Learned estimates of DFT results:

compound & symmetry & case & method & remark & result \\
\hline
MgCdZnO3 & P3m1 & (01-13) surface, from the bulk band edges & ML-DFT-r2SCAN & - & ionization potential 5.6 eV \\
amorphous Hf-Ti-O (cation ratio Hf:Ti = 93:7) & - & - & ML-r2SCAN+rVV10 & a learned potential made the glass & energy of formation -3.7 eV/atom \\
CsCl-type TlCl (110)/monoclinic Ga$_2$O$_3$ (100) junction & - & - & ML-r2SCAN+rVV10 & this method failed a lab check & interfacial work of separation 0.5 J/m² \\
interface between IrO$_2$ and Si (001), with Ga segregated at the interface & - & - & ML-r2SCAN with HSE06 band edges & this method failed a lab check & electron barrier height 0.6 eV \\